All results below come from a machine-learned surrogate that estimates what the named method would give; none is a calculation or measurement. Some random noise has been added.

When an interface holding S at an areal density of 3.6 nm^-2 between Cu (111) and RuO2 (100) (rutile type) (remark: not checked against measurements) is treated with ML-estimated r2SCAN meta-GGA, the interfacial work of separation (both surfaces relaxed, impurity retained by the one that binds it more strongly) is 0.71 J m-2.
As for the (Nᵢ + P_O) complex in hafnon (HfSiO₄), the binding energy of the complex for neutral pair from neutral constituents (isolated defects minus complex) with ML-estimated HSE06 hybrid DFT comes out at 3.9 eV.
At the ML-estimated HSE06 hybrid DFT level, the pair binding energy (energy released on pairing) for neutral defects for Zr on Ge's site next to interstitial S in rutile GeO2 (P42/mnm) is 1.0 eV.
What does ML-estimated r2SCAN meta-GGA give for the work of separation (relaxed, with the impurity staying on whichever surface gives the lower energy) of a layer of Zn (0001) on a substrate of LaScO3 (100) (orthorhombic perovskite type) with 7.3 atoms/nm² of B sandwiched between them (remark: not checked against measurements)? 0.6 J m-2.
The ML-estimated HSE06 hybrid DFT data give the binding energy (positive if they attract) (between neutral defects) for Mo on Ga's site next to Na on Ga's site in CuAu-I ordered InGaAs2 (P-4m2, an ordered alloy) as 1.1 eV.
Result for a defect pair of a substitutional O impurity at the As site and a substitutional P impurity at the In site in CuAu-I ordered In$_{0.5}$Ga$_{0.5}$As (P$\bar{4}$m2, ordered alloy structure), ML-estimated HSE06 hybrid DFT level, binding energy (positive if they attract) (between neutral defects): 0.84 eV.
The entry for the Fe_{i}-As_{O} associate in α-SnO records the ML-estimated HSE06 hybrid DFT E_bind for neutral pair from neutral constituents (positive means attraction) as 0.7 eV.
In this work, the dopant segregation energy for one Sc atom in an interstitial position sitting between the Pt3In (relaxed from COD 9009698) film and the Si (110) surface (remark: an idealized interface) at the ML-estimated r2SCAN meta-GGA level is -2.59 eV.
